Li2SnTeO6 (R3), point defect Te_i by ML-HSE06 hybrid DFT (remark: further charges may be stable) → (+1/0) donor level above the valence band 3.58 eV
SnS2 (P4_2/mnm), point defect Fe_Sn by ML-r2SCAN meta-GGA (remark: further charges may be stable) → (+1/0) donor level above the valence band 0.34 eV
BaGeO3 (P2_12_12_1), point defect Si_Ge by ML-r²SCAN with HSE06 band edges (remark: further charges may be stable) → (+1/0) donor level above the valence band 1.20 eV
InSnI4 (P1), Sb on Sn's site by ML-DD-RSH-CAM (remark: further charges may be stable) → (+1/0) donor level above the valence band 1.65 eV
Co2Si2O7 (P2_1/c), point defect F_O by ML-r²SCAN with HSE06 band edges (remark: further charges may be stable) → (+1/0) donor level above the valence band 2.36 eV
YGa7N8 (Cm), point defect Sc_Y by ML-HSE06 hybrid DFT (remark: further charges may be stable) → (+1/0) donor level above the valence band 0.02 eV
B28H16Cu2CoN12 (P-1), S on N's site by ML-r²SCAN+rVV10 with HSE06 band edges (remark: further charges may be stable) → (+1/0) donor level above the valence band 1.53 eV
Cd4Al6WO16 (I-43m), point defect Vac_O by ML-HSE06 hybrid DFT (remark: further charges may be stable) → (+1/0) donor level above the valence band 3.15 eV
LiBeN (P2_1/c), point defect Cu_Be by ML-r²SCAN with HSE06 band edges (remark: further charges may be stable) → (+1/0) donor level above the valence band 0.71 eV
V2Fe4SiO12 (I-42d), point defect Va_V by ML-r²SCAN with HSE06 band edges (remark: further charges may be stable) → (+1/0) donor level above the valence band 0.68 eV
Li10Mg2Zn3Ge5O20 (I-42m), Ge vacancy by ML-HSE06 hybrid DFT (remark: further charges may be stable) → (+1/0) donor level above the valence band 1.66 eV
Be3Se2O (Cc), point defect O_i by ML-r²SCAN+rVV10 with HSE06 band edges (remark: further charges may be stable) → (+1/0) donor level above the valence band 0.28 eV
GaN (P6_3mc), point defect Mg_Ga by ML-DD-RSH-CAM (remark: further charges may be stable) → (+1/0) donor level above the valence band 0.11 eV
Cu2In2Se3S (C2), point defect In_Cu by ML-r²SCAN with HSE06 band edges (remark: further charges may be stable) → (+1/0) donor level above the valence band 0.88 eV
Ge5OSe4 (P21/c), Ge on Se's site by ML-HSE06 hybrid DFT (remark: further charges may be stable) → (+1/0) donor level above the valence band 0.24 eV
HfSnO4 (P-1), point defect Sn_i by ML-r²SCAN with HSE06 band edges (remark: further charges may be stable) → (+1/0) donor level above the valence band 3.80 eV
SnTiO3 (I4/m), interstitial Sn by ML-HSE06 hybrid DFT (remark: further charges may be stable) → (+1/0) donor level above the valence band 2.13 eV
Sc6WO12 (R-3), Hf on Sc's site by ML-r²SCAN with HSE06 band edges (remark: further charges may be stable) → (+1/0) donor level above the valence band 3.68 eV
MgWO3F2 (Cmcm), point defect Cl_O by ML-r²SCAN with HSE06 band edges (remark: further charges may be stable) → (+1/0) donor level above the valence band 3.90 eV
Sr2Mg2O2SeS (P3m1), point defect Vac_O by ML-DD-RSH-CAM (remark: further charges may be stable) → (+1/0) donor level above the valence band 2.95 eV
Sm3AuO6 (P-1), point defect Ba_Au by ML-r²SCAN with HSE06 band edges (remark: further charges may be stable; 4f levels left out) → (+1/0) donor level above the valence band 0.72 eV
sodalite-type Mg4P6N12S, point defect F_S by ML-r²SCAN with HSE06 band edges (remark: further charges may be stable) → (+1/0) donor level above the valence band 3.70 eV
Sr2CaTe3 (P-1), point defect P_Ca by ML-r²SCAN+rVV10 with HSE06 band edges (remark: further charges may be stable) → (+1/0) donor level above the valence band 1.07 eV
Zn2HfO4 (Pnnm), point defect Ta_Hf by ML-r²SCAN with HSE06 band edges (remark: further charges may be stable) → (+1/0) donor level above the valence band 3.95 eV